Task: estimate the ML-r²SCAN+rVV10 result for the (100) MnZn8 surface (#139).
Answer: work function φ 4.2 eV

Q: What does ML-r²SCAN with HSE06's shift give for a-Si0.56Al0.38Ti0.06O0.886N0.616 (remark: a learned potential made the glass; this method failed a lab check)?
A: The predicted Tauc gap is 3.8 eV.

Task: estimate the ML-r²SCAN with HSE06 band edges result for an yttrium-on-calcium antisite in Ca5Y4Os3O18 (#7) (under the most favorable growth conditions for the defect) (remark: further charges may be stable).
Answer: formation energy (E_F = E_g/2) 0.3 eV

Q: What does an ML model of a dielectric-dependent hybrid with spin–orbit coupling give for the interface of β-Al1.25In0.5Ga0.25O3 with β-Ga0.75Al1.25O3, (001) orientation, at the in-plane lattice constant of β-Al0.75Ga1.25O3 (remark: this method failed a lab check)?
A: The barrier height for electrons going from β-Al1.25In0.5Ga0.25O3 to β-Al1.25Ga0.75O3 is 0.8 eV.